Estimates for ideal, clean interfaces

When a film of orthorhombic NiB(010) on cubic Na(111) is calculated with ML-estimated r2SCAN+rVV10, the work of separation per unit area is 1.38 J m-2.

We ran ML-estimated r2SCAN+rVV10 on a film of orthorhombic ZrSi(001) on hexagonal Pd2Ge(11-21) and found that its work of separation per unit area is 2.96 J m-2.

When a film of tetragonal Sr2TiO4(001) on cubic AlSb(100) is calculated with ML-estimated r2SCAN+rVV10, the work of separation per unit area is 1.12 J m-2.

We ran ML-estimated r2SCAN+rVV10 on Fm-3m YSe(100) on P4/nmm BaZrN2(001) (remark: this method failed a lab check: work of separation) and found that its work of separation per unit area is 1.26 J m-2.

We ran ML-estimated r2SCAN+rVV10 on a film of monoclinic Nb6C5(110) on cubic NdSe(100) and found that its work of separation per unit area is 2.03 J m-2.

When a film of orthorhombic Ti2Se(100) on hexagonal NbSi2(10-10) is calculated with ML-estimated r2SCAN+rVV10, the work of separation per unit area is 3.44 J m-2.

When a film of tetragonal V8N(100) on cubic Au(110) is calculated with ML-estimated r2SCAN+rVV10, the work of separation per unit area is 3.87 J m-2.

When Pnma NiSi(111) on P-3m1 MgAl2C2(0001) is calculated with ML-estimated r2SCAN+rVV10 (remark: this method failed a lab check: work of separation), the work of separation per unit area is 2.49 J m-2.

We ran ML-estimated r2SCAN+rVV10 on Sc(0001)/SnO2(110) (rutile type) (remark: this method failed a lab check: a work of adhesion's change between two substrates) and found that its interface separation energy is 4.8 J m-2.

We ran ML-estimated r2SCAN+rVV10 on a film of cubic Rh(110) on cubic LiTl(100) and found that its work of separation per unit area is 3 J m-2.

When NiAl(110)/TiSi(110) (FeB type) is calculated with ML-estimated r2SCAN+rVV10 (remark: this method has passed no lab check, and failed one on pairs that react), the interface separation energy is 2.71 J m-2.

When a film of cubic LiAlSi(110) on cubic SrF2(110) is calculated with ML-estimated r2SCAN+rVV10, the work of separation per unit area is 0.98 J m-2.

When a film of cubic Sc3InN(110) on cubic Pt(111) is calculated with ML-estimated r2SCAN+rVV10, the work of separation per unit area is 4.15 J m-2.

When P-4m2 InGaAs2(100) [zincblende (110)] on Ama2 Sr2SnS4(100) is calculated with ML-estimated r2SCAN+rVV10, the work of separation per unit area is 0.58 J m-2.

When a film of tetragonal TaTe4(100) on cubic RuAl(100) is calculated with ML-estimated r2SCAN+rVV10, the work of separation per unit area is 3.4 J m-2.

We ran ML-estimated r2SCAN+rVV10 on Cmc21 MoP2(010) on Fm-3m LaH2(111) and found that its work of separation per unit area is 2 J m-2.

We ran ML-estimated r2SCAN+rVV10 on Pm-3m VRh3(100) on F-43m SiGe(110) (remark: this method failed a lab check: work of separation) and found that its work of separation per unit area is 4.12 J m-2.

We ran ML-estimated r2SCAN+rVV10 on Cm AlGa3N4(010) [wurtzite (11-20)] on I41/a SrMoO4(001) and found that its work of separation per unit area is 1.54 J m-2.

When a film of orthorhombic Sr2Ge(001) on tetragonal MgGeP2(110) is calculated with ML-estimated r2SCAN+rVV10, the work of separation per unit area is 1.25 J m-2.

We ran ML-estimated r2SCAN+rVV10 on a film of cubic InTe(100) on cubic Ca4Al6O13(100) (remark: this method failed a lab check: work of separation) and found that its work of separation per unit area is 0.59 J m-2.

When a film of hexagonal MoC(10-10) on cubic SrZrO3(100) is calculated with ML-estimated r2SCAN+rVV10 (remark: this method failed a lab check: work of separation), the work of separation per unit area is 1.02 J m-2.

We ran ML-estimated r2SCAN+rVV10 on a film of tetragonal Ta5Ge3(110) on cubic Co(111) and found that its work of separation per unit area is 4.16 J m-2.

When a film of cubic Pt(110) on tetragonal TiGa3(001) is calculated with ML-estimated r2SCAN+rVV10, the work of separation per unit area is 4.85 J m-2.

We ran ML-estimated r2SCAN+rVV10 on a film of tetragonal TiAl(001) on hexagonal ScTe(10-10) and found that its work of separation per unit area is 1.54 J m-2.